Surrogate-model predictions

{"compound": "4H-SiC", "space_group": "P63mc", "system": "Ti on Si's site next to Ti on Si's site", "method": "ML-HSE06 hybrid DFT", "binding energy (positive = bound) for Ti_{Si} (q = 0) + Ti_{Si} (q = 0) ⇌ (Ti_{Si}–Ti_{Si}) (q = 0) [eV]": 0.11}
{"compound": "monoclinic HfO2", "space_group": "P21/c", "system": "Ti on Hf's site next to interstitial H", "method": "surrogate HSE06 hybrid DFT", "binding energy (positive = bound) for neutral pair from neutral constituents [eV]": 2.28}